compound	space group	method	estimated energy gap [eV]
orthorhombic SrLaIn	C222	ML-r²SCAN	0.00
monoclinic BiGeSe	C2/m	ML-r2SCAN+rVV10	0.00
orthorhombic YbPtAl	Pnma	ML-r²SCAN	0.00
trigonal MgCoSb6	P-3m1	ML-r²SCAN	0.00
tetragonal Hf6Zr3Ni6B14	P4/mmm	ML-r²SCAN	0.00
tetragonal Zr4AgZn	P4/mmm	ML-r²SCAN	0.00
Ti9Nb8In3GaSi3	P4mm	ML-r²SCAN	0.00
Y3Ni6Ir22Ru3	Cmm2	ML-r²SCAN	0.00